Approximate values from a learned model for possibly hypothetical materials (not calculations)

Sn6Co17Ti24La2Sb2 (R-3m)
functional: ML-r2SCAN
estimated E_gap: 0.00 eV

SnInAsSe (P3m1)
functional: ML-HSE06
clamped-ion dielectric permittivity ε(∞): 9.7